{"compound": "C9H14N4NiS4", "space_group": "P-1", "method": "ML-r2SCAN+rVV10", "average LTC at room temperature excluding isotope scattering, from r2SCAN Boltzmann transport calculations [W/(m·K)]": 1.47}